Estimates for ideal, clean interfaces

According to estimated r2SCAN+rVV10, cubic SrTl(111)/orthorhombic Zr3AlN(001) has a separation work of 1.82 J m-2.
According to estimated r2SCAN+rVV10, the Ta2B(101) (CuAl2 type)–Al(001) interface (remark: this method has passed no lab check, and failed one on pairs that react) has an ideal work of separation (W_sep) of 4.05 J m-2.
At the estimated r2SCAN+rVV10 level, cubic Ti2C(110)/orthorhombic Sc2Te3(001) (remark: this method failed a lab check: work of separation) shows a separation work of 2.29 J m-2.
According to estimated r2SCAN+rVV10, cubic TmAu(111)/tetragonal TaRu(110) has a separation work of 3.27 J m-2.
According to estimated r2SCAN+rVV10, Im-3m Nb(111) on P-6m2 WN(10-12) has a separation work of 5.13 J m-2.
At the estimated r2SCAN+rVV10 level, orthorhombic PdSi(101)/orthorhombic GeF2(011) (remark: this method failed a lab check: work of separation) shows a separation work of 0.55 J m-2.
According to estimated r2SCAN+rVV10, R-3m Bi2Te3(0001) on Pmmn CrSBr(001) has a separation work of 0.19 J m-2.
According to estimated r2SCAN+rVV10, orthorhombic Sr2SnS4(100)/hexagonal LaSeF(0001) has a separation work of 0.96 J m-2.
At the estimated r2SCAN+rVV10 level, F-43m LiAlSi(100) on R-3m KYS2(10-14) shows a separation work of 1.2 J m-2.
At the estimated r2SCAN+rVV10 level, Rh(111) on Ta-ended Ta2B(001) (CuAl2 structure) (remark: this method has passed no lab check, and failed one on pairs that react) shows an ideal work of separation (W_sep) of 6.09 J m-2.
According to estimated r2SCAN+rVV10, rhombohedral KDyS2(10-14)/orthorhombic CsPbBr3(010) has a separation work of 0.63 J m-2.
According to estimated r2SCAN+rVV10, cubic BaNbO3(110)/cubic CdS(100) (remark: this method failed a lab check: work of separation) has a separation work of 1.61 J m-2.
According to estimated r2SCAN+rVV10, tetragonal NbAs(001)/rhombohedral BaNiF6(10-10) (remark: this method failed a lab check: work of separation) has a separation work of 3.22 J m-2.
According to estimated r2SCAN+rVV10, hexagonal SrPd5(0001)/rhombohedral PdCoO2(01-12) has a separation work of 2.14 J m-2.
At the estimated r2SCAN+rVV10 level, cubic Pd3Sn(110)/matlockite-type NdOCl(001) (remark: this method failed a lab check: work of separation) shows a separation work of 0.61 J m-2.
At the estimated r2SCAN+rVV10 level, Pnma Fe3C(010) on Im-3m W(110) shows a separation work of 5.57 J m-2.
At the estimated r2SCAN+rVV10 level, Pm-3m PaIr3(100) on P63/mmc Hf(10-10) shows a separation work of 5.69 J m-2.
According to estimated r2SCAN+rVV10, the Ti-terminated Ti2AlN(0001) (211 MAX type)–Zr(0001) interface (remark: this method has passed no lab check, and failed one on pairs that react) has an ideal work of separation (W_sep) of 4.1 J m-2.
At the estimated r2SCAN+rVV10 level, the MoN(0001) (δ-MoN type)–Al(111) interface (remark: this method has passed no lab check, and failed one on pairs that react) shows an ideal work of separation (W_sep) of 3.09 J m-2.
At the estimated r2SCAN+rVV10 level, trigonal Ti6O(0001)/cubic PbS(100) (remark: this method failed a lab check: work of separation) shows a separation work of 2.93 J m-2.
According to estimated r2SCAN+rVV10, TiSi2(010) [Cmcm]/cubic Y2Ti2O7(100) (remark: this method failed a lab check: work of separation) has a separation work of 1.62 J m-2.
At the estimated r2SCAN+rVV10 level, P42/mmc PtS(101) on P3121 GeO2(01-11) shows a separation work of 1.17 J m-2.
According to estimated r2SCAN+rVV10, rhombohedral PtTe(0001)/tetragonal CuGaSe2(101) (remark: this method failed a lab check: work of separation) has a separation work of 0.42 J m-2.
At the estimated r2SCAN+rVV10 level, Fd-3m YPt2(110) on I4/mmm Y2BiO2(001) shows a separation work of 3 J m-2.
At the estimated r2SCAN+rVV10 level, cubic YbHg(100)/rhombohedral LaAlO3(10-14) (remark: this method failed a lab check: work of separation) shows a separation work of 1.53 J m-2.
At the estimated r2SCAN+rVV10 level, rhombohedral LiTaO3(11-20)/TiO2(100) [P42/mnm] shows a separation work of 2.66 J m-2.
According to estimated r2SCAN+rVV10, Pa-3 PdSb2(110) on Pm-3m Cu3Au(110) has a separation work of 2.23 J m-2.
According to estimated r2SCAN+rVV10, Fm-3m Ni(111) on F-43m AlSb(111)A (remark: this method failed a lab check: work of separation) has a separation work of 2.52 J m-2.
According to estimated r2SCAN+rVV10, α-Ti3AlC2(0001)/hexagonal PtSb(10-10) has a separation work of 3.23 J m-2.
At the estimated r2SCAN+rVV10 level, L12 ThRh3(110)/B2 HoHg(110) shows a separation work of 3.66 J m-2.
At the estimated r2SCAN+rVV10 level, the TiN(001) (rock salt type)–Hf(0001) interface (remark: this method has passed no lab check, and failed one on pairs that react) shows an ideal work of separation (W_sep) of 3.16 J m-2.
According to estimated r2SCAN+rVV10, B1 HoS(100)/tetragonal AgTcO4(001) (remark: this method failed a lab check: work of separation) has a separation work of 2.16 J m-2.